{"compound": "AgZn₂BS₄", "space_group": "I-42m", "method": "ML-r2SCAN", "elastic stiffness constant C44 [GPa]": 44.8}
{"compound": "Ca₂Fe₆BPRh₁₀", "space_group": "Pmm2", "method": "ML-r2SCAN", "elastic stiffness constant C44 [GPa]": 69.5}
{"compound": "Y₆ScSe₃S₂", "space_group": "C2/m", "method": "ML-r2SCAN", "elastic stiffness constant C44 [GPa]": 63.6}
{"compound": "ordered Mg₁.₇₅Zn₀.₂₅InSbO₆", "space_group": "Pm", "method": "ML-r2SCAN", "elastic stiffness constant C44 [GPa]": 80.4}